Estimates for ideal, clean interfaces

- bismuth vanadate (010) (C2/c)/silver phosphate (110) (P-43n) stack: estimated r2SCAN+rVV10 W_sep 0.66 J/m²
- beryllium (10-10) (P6_3/mmc)/lutetium nitride (100) (Fm-3m) stack: estimated r2SCAN+rVV10 (remark: this method failed a lab check: work of separation) W_sep 1.72 J/m²
- BaAg2 (112) (Imma)/yttrium dihydride (110) (Fm-3m) stack: estimated r2SCAN+rVV10 W_sep 1.32 J/m²
- R32 Ni3Se2(10-11) on Cmc21 Sr2Nb2O7(010): estimated r2SCAN+rVV10 (remark: this method failed a lab check: work of separation) W_sep 0.44 J/m²
- nickel subsulfide (01-12) (R32)/silicon (100) (Fd-3m) stack: estimated r2SCAN+rVV10 (remark: this method failed a lab check: work of separation) W_sep 2.76 J/m²
- Fm-3m NaBr(100) on Pnma SrHfO3(101): estimated r2SCAN+rVV10 W_sep 1 J/m²
- P63/m Ti3Se4(10-10) on Pnma ScAlO3(100): estimated r2SCAN+rVV10 (remark: this method failed a lab check: work of separation) W_sep 1.47 J/m²
- Ta4AlC3 (0001) (P6_3/mmc)/tantalum diantimonide (10-1) (C2/m) stack: estimated r2SCAN+rVV10 W_sep 2.41 J/m²
- copper indium telluride (110) (I-42d)/cesium hexachlorostannate (110) (Fm-3m) stack: estimated r2SCAN+rVV10 W_sep 0.16 J/m²
- P6/mmm YSi2(10-10) on Fm-3m HfN(100): estimated r2SCAN+rVV10 W_sep 1.82 J/m²
- R-3m Y2C(10-14) on R-3m Sb2Te2Se(0001): estimated r2SCAN+rVV10 (remark: this method failed a lab check: work of separation) W_sep 1.89 J/m²
- LaMg2 (100) (Fd-3m)/trinickel phosphide (100) (I-4) stack: estimated r2SCAN+rVV10 W_sep 2.96 J/m²
- zinc sulfide (111)B (F-43m)/bismuth telluride (0001) (R-3m) stack: estimated r2SCAN+rVV10 W_sep 0.34 J/m²
- Fm-3m Ir(111) on I4/mmm TiAl3(001): estimated r2SCAN+rVV10 W_sep 5.35 J/m²
- HfW2 (111) (Fd-3m)/niobium nitride (10-10) (P-6m2) stack: estimated r2SCAN+rVV10 W_sep 4.05 J/m²
- aluminum (001) on an Al-terminated Ta2AlC (0001) substrate: estimated r2SCAN+rVV10 (remark: this method has passed no lab check, and failed one on pairs that react) W_sep 2.51 J/m²
- nickel (100) (Fm-3m)/vanadium dihydride (110) (Fm-3m) stack: estimated r2SCAN+rVV10 W_sep 3.91 J/m²
- iron (100) (Im-3m)/BaAg5 (0001) (P6/mmm) stack: estimated r2SCAN+rVV10 W_sep 2.02 J/m²
- strontium (001) on an iridium monosilicide (011) substrate: estimated r2SCAN+rVV10 (remark: this method has passed no lab check, and failed one on pairs that react) W_sep 2.24 J/m²
- Pd3Sn (100) (Pm-3m)/KSnAs (10-10) (P6_3mc) stack: estimated r2SCAN+rVV10 (remark: this method failed a lab check: work of separation) W_sep 1.92 J/m²
- titanium dioxide (101) (I4_1/amd)/potassium hydride (100) (Fm-3m) stack: estimated r2SCAN+rVV10 W_sep 0.55 J/m²
- Fm-3m Pt(100) on Cmcm Zr3AlN(010): estimated r2SCAN+rVV10 W_sep 6.22 J/m²
- Pnnm CrB4(100) on P63/mmc Os(0001): estimated r2SCAN+rVV10 W_sep 4.85 J/m²
- Mo3Ga (100) (Pm-3n)/Ti2Se (100) (Pnnm) stack: estimated r2SCAN+rVV10 W_sep 3.64 J/m²